Estimates, from a fitted model

ML-estimated polycrystalline shear modulus [GPa]:
Co0.12Ni2.88B = 88
Au5 Ta1 = 42.4
Fe11 Si19 = 128
In1 Si3 Ta4 = 101
Ba2 P3 = 21.0
Ca1 F3 K1 = 28.1
Al2 O7 Sr1 Y2 = 109
Dy3 F9 K2 Se3 Si1 = 28.1